ML estimates for known or invented materials (not simulated directly).

When orthorhombic NiHf₂N in Pmmn is calculated with ML-r²SCAN, the bulk modulus K is 197 GPa.
We ran ML-r²SCAN on Dy3Ga2 in P42/mnm and found that its bulk modulus K is 65 GPa.